Machine-learning estimates, not calculations

We ran estimated r2SCAN+rVV10 on a cubic Li$_{2}$Te (111)/cubic GaP (110) junction and found that its work of separation is 0.43 J/m².
We ran estimated r2SCAN+rVV10 on a cubic RuAl (100)/pyrite-type PdSb$_{2}$ (100) junction and found that its work of separation is 3.46 J/m².
When a tetragonal Nb$_{3}$Si (100)/orthorhombic GdScO$_{3}$ (110) junction is calculated with estimated r2SCAN+rVV10 (remark: this method failed a lab check: work of separation), the work of separation is 2.43 J/m².
We ran estimated r2SCAN+rVV10 on a body-centered cubic Nb (110)/tetragonal KAlF$_{4}$ (102) junction (remark: this method failed a lab check: work of separation) and found that its work of separation is 0.41 J/m².
When a hexagonal ScB$_{2}$ (11$\bar{2}$0)/bct In (001) junction is calculated with estimated r2SCAN+rVV10, the work of separation is 2.01 J/m².
We ran estimated r2SCAN+rVV10 on a tetragonal Fe$_{2}$B (001)/SiO$_{2}$ (100) (I$\bar{4}$2d) junction (remark: this method failed a lab check: work of separation) and found that its work of separation is 2.15 J/m².
When a hexagonal Mg (0001)/orthorhombic LaInO$_{3}$ (100) junction is calculated with estimated r2SCAN+rVV10 (remark: this method failed a lab check: work of separation), the work of separation is 1.67 J/m².
We ran estimated r2SCAN+rVV10 on a trigonal BaZnO$_{2}$ (10$\bar{1}$0)/orthorhombic SrZnO$_{2}$ (001) junction and found that its work of separation is 1.92 J/m².
When Fd-3m ZrMo2(100) on Pm-3m PrCd(100) is calculated with estimated r2SCAN+rVV10, the work of separation is 3.35 J/m².
We ran estimated r2SCAN+rVV10 on Pm-3m MgAu(100) on I-42m V3S(110) and found that its work of separation is 2.45 J/m².
We ran estimated r2SCAN+rVV10 on a trigonal PtSe$_{2}$ (0001)/face-centered cubic Pt (100) junction and found that its work of separation is 1.85 J/m².
We ran estimated r2SCAN+rVV10 on I-43m Pd16S7(110) on Pnma Ni2Si(100) and found that its work of separation is 3.48 J/m².
We ran estimated r2SCAN+rVV10 on a cubic FeRh (111)/hexagonal ZrB$_{2}$ (0001) junction and found that its work of separation is 4.67 J/m².
When Pm-3m HoHg(111) on I4/mmm Hf3Te2(001) is calculated with estimated r2SCAN+rVV10, the work of separation is 1.22 J/m².
When Pm-3m BaNbO3(100) on Pnnm PtGe2(101) is calculated with estimated r2SCAN+rVV10, the work of separation is 1.56 J/m².
When a cubic VN (100)/orthorhombic SrSn (111) junction is calculated with estimated r2SCAN+rVV10, the work of separation is 0.96 J/m².
When Fm-3m Ag(111) on P41212 TeO2(101) is calculated with estimated r2SCAN+rVV10 (remark: this method failed a lab check: work of separation), the work of separation is 0.68 J/m².
We ran estimated r2SCAN+rVV10 on the Ni$_{2}$B (101)–Ce (111) interface (remark: this method has passed no lab check, and failed one on pairs that react) and found that its work of separation is 3.83 J/m².
When Fd-3m LaNi2(100) on P6/mmm LaGa2(0001) is calculated with estimated r2SCAN+rVV10, the work of separation is 2.74 J/m².
We ran estimated r2SCAN+rVV10 on a tetragonal HfH$_{2}$ (112)/hexagonal Hf (10$\bar{1}$0) junction and found that its work of separation is 3.89 J/m².
When a cubic LaNi$_{2}$ (110)/hexagonal NbB$_{2}$ (10$\bar{1}$1) junction is calculated with estimated r2SCAN+rVV10, the work of separation is 3.18 J/m².
We ran estimated r2SCAN+rVV10 on the α-cristobalite-type SiO$_{2}$ (101)–Pb (001) interface (remark: this method failed a lab check: a work of adhesion's change between two substrates) and found that its work of separation is 0.22 J/m².
When Pnma K2SO4(100) on Pbcm PbO(100) is calculated with estimated r2SCAN+rVV10, the work of separation is 0.27 J/m².
We ran estimated r2SCAN+rVV10 on a L12 Ni$_{3}$Si (100)/L12 ScRh$_{3}$ (110) junction and found that its work of separation is 4.29 J/m².
We ran estimated r2SCAN+rVV10 on Cu3Au(111) on Pb-ended PbTiO3(100) (tetragonal perovskite structure) (remark: this method failed a lab check: a work of adhesion's change between two substrates) and found that its work of separation is 0.75 J/m².
When an orthorhombic RuGa$_{2}$ (001)/rhombohedral CaGa$_{2}$As$_{2}$ (10$\bar{1}$4) junction is calculated with estimated r2SCAN+rVV10, the work of separation is 1.46 J/m².
We ran estimated r2SCAN+rVV10 on a cubic MgPd (110)/rhombohedral RbNdSe$_{2}$ (10$\bar{1}$4) junction (remark: this method failed a lab check: work of separation) and found that its work of separation is 0.89 J/m².
We ran estimated r2SCAN+rVV10 on an orthorhombic CaTi$_{2}$O$_{4}$ (001)/orthorhombic AuSn$_{4}$ (110) junction and found that its work of separation is 1.32 J/m².
When a 3C-Ag (110)/orthorhombic InS (100) junction is calculated with estimated r2SCAN+rVV10 (remark: this method failed a lab check: work of separation), the work of separation is 0.64 J/m².
When the MoN (10$\bar{1}$0)–Cr (110) interface is calculated with estimated r2SCAN+rVV10 (remark: this method has passed no lab check, and failed one on pairs that react), the work of separation is 3.85 J/m².
We ran estimated r2SCAN+rVV10 on the KBr (110)–Ca (111) interface (remark: this method failed a lab check: a work of adhesion's change between two substrates) and found that its work of separation is 0.37 J/m².
We ran estimated r2SCAN+rVV10 on a cubic CdS (110)/tetragonal Nd$_{2}$O$_{2}$Te (103) junction and found that its work of separation is 0.72 J/m².